Estimates, from a fitted model

# ML-estimated linear thermal expansion coefficient [10⁻⁶/K]
HfAs2O7: 1.3
KGaSi2O6: 9.6
LiYCo2Ge5: 13.6
Hf4AlN3: 8.1
Rb3InAg4S5: 22.5
Zn1.03Cu0.97: 20.0
SrNi4: 13.7
Si3As4S12: 21.8
Gd4Ge3O12: 6.8
AlSiFe6C4: 10.2
Ho2Si2Os [C2/m]: 9.7
Ni2NS: 11.2
Fe1.29Na0.71N0.721C0.159 [P-31m]: 19.7
Mg2PtC2: 11.3
Na2C2O5: 28.2
Sr4FeB3O10: 11.4
Cd2Os2Te7: 10.3
SrMgC2O6 [R-3]: 15.2
Sc4Sn3O12: 8.2
SrSm2O4: 11.4
Sn0.89Ge0.11Se: 16.3
Mo2ScAlSi2: 8.9
Ti3Pd0.1Ga0.9 [P6_3/mmc]: 10.9
Dy2Zr2O7: 8.7
RbSrBr3: 34.6
SrCaV2O7: 7.5
HfTiAlC: 7.6
MnBiTeO6: 5.7
LiMn2S4: 16.4
Cr5GeB2 [I4/mcm]: 10.3
Sr2ZrF8: 16.5
GdHoMg2: 15.4